Machine-learning estimates, not calculations

| formula | theory | remark | result |
|---|---|---|---|
| monoclinic Pd7Se2(100) on AlB2-type ThNi2(0001) | surrogate r²SCAN+rVV10 | - | work of interfacial separation 3.55 J m-2 |
| fcc Au(111) on orthorhombic Sr2SnS4(100) | surrogate r²SCAN+rVV10 | this method failed a lab check: work of separation | work of interfacial separation 0.59 J m-2 |
| Sr(111) bonded to AlN(10−10) | surrogate r²SCAN+rVV10 | this method failed its lab check | work of separation (WoS) 1.56 J m-2 |
| hexagonal AuSn(10-11) on tetragonal Y2BiO2(103) | surrogate r²SCAN+rVV10 | - | work of interfacial separation 1.12 J m-2 |
| P63mc AlN(10-10) on I-42d MgGeP2(100) | surrogate r²SCAN+rVV10 | - | work of interfacial separation 1.39 J m-2 |
| P21/c Pt5Se4(001) on Fd-3m ZrW2(110) | surrogate r²SCAN+rVV10 | - | work of interfacial separation 3.62 J m-2 |
| bcc V(100) on tetragonal Pr2O2Te(103) | surrogate r²SCAN+rVV10 | this method failed a lab check: work of separation | work of interfacial separation 1.88 J m-2 |
| P6/mmm ScB2(11-20) on P63mc GaN(11-20) | surrogate r²SCAN+rVV10 | this method failed a lab check: work of separation | work of interfacial separation 3.01 J m-2 |